Surrogate-model predictions

We ran ML-predicted HSE06 on interstitial Cu next to interstitial Mn in diamond cubic Si (Fd-3m) and found that its pairing energy (> 0 is attractive) for neutral pair from neutral constituents is 0.87 eV.